A fitted model's guesses.

cubic V₃Sn(100)/cubic Bi₄Si₃O₁₂(100) stack / ML-r2SCAN+rVV10 with HSE06 band edges (remark: this method failed a lab check) / electron barrier: 2.1 eV
P-6m2 ZrTe(11-20) on Fddd RuGa2(010) / ML-r2SCAN+rVV10 with HSE06 band edges (remark: this method failed a lab check) / electron barrier: 0.7 eV
tetragonal YSi₂(001)/monoclinic Zn₂V₂O₇(111) stack / ML-r2SCAN+rVV10 with HSE06 band edges (remark: this method failed a lab check) / electron barrier: 0.4 eV
I4/mcm Ir3Si(110) on I-42d CuGaTe2(110) / ML-r2SCAN+rVV10 with HSE06 band edges (remark: this method failed a lab check) / electron barrier: 0.7 eV